Mn2VCrSn3Ge8S16 (P4mm, No. 99); ML-r2SCAN+rVV10; cohesive energy: 4.00 eV/atom
Rb2Sc2NpSe6 (C2/m, No. 12); ML-r2SCAN+rVV10; cohesive energy: 4.66 eV/atom
Bi3O2SeSCl (P4/nmm, No. 129); ML-r2SCAN+rVV10; cohesive energy: 3.59 eV/atom
SrCoSn2Si (I4mm, No. 107); ML-DFT (r2SCAN); cohesive energy: 3.79 eV/atom
Sr3Ce2NpN6 (C2/m, No. 12); ML-DFT (r2SCAN); cohesive energy: 5.29 eV/atom
Ag2HgInS4 (P2/m, No. 10); ML-DFT (r2SCAN); cohesive energy: 2.84 eV/atom
BaSr3Ag4Bi4 (P-3m1, No. 164); ML-r2SCAN+rVV10; cohesive energy: 3.27 eV/atom
C6H13CdNO9 (P21, No. 4); ML-r2SCAN+rVV10; cohesive energy: 4.44 eV/atom